| formula | symmetry | method | low-frequency dielectric constant |
|---|---|---|---|
| RbHCl | P2<sub>1</sub>/c | ML-r2SCAN and r2SCAN+rVV10 | 4.93 |